Neural-network predictions for materials that may not exist (not calculations).

ML-r2SCAN+rVV10 run on C₈H₆N₂O₄ (C222₁, orthorhombic) finished: single-crystal elastic constant C33 = 27 GPa
ML-r2SCAN meta-GGA run on Zn₂Ge₃O₈ (C2/m, monoclinic) finished: birefringence Δn = 0.092
ML-r2SCAN+rVV10 shifted to the HSE06 gap run on Rb₂LiP (P2₁/c, monoclinic) finished: energy at which direct absorption first reaches 1 per micrometre = 1.82 eV
ML-r2SCAN meta-GGA run on LiY₂LuSi₂O₈F₂ (P2₁, monoclinic) finished: cohesive energy (E_coh) = 6.61 eV per atom
ML-r2SCAN meta-GGA run on Co₂ZnIrGa₄ (R-3m, rhombohedral), neutral missing Ir atom, Ir-rich conditions finished: energy of formation with atoms fixed at their unrelaxed positions = 1.46 eV
ML-r2SCAN meta-GGA run on Mg14CoSn (P-6m2) finished: fractional change in magnetic moment per fractional change in volume = 0.81
ML-r2SCAN meta-GGA run on CuHg2AlS4 (I-4) finished: sub-bandgap reflectance = 0.237
ML-r2SCAN meta-GGA run on Sr₂Ga₂O₅ (C2/m, monoclinic) finished: strongest infrared line wavenumber = 444 1/cm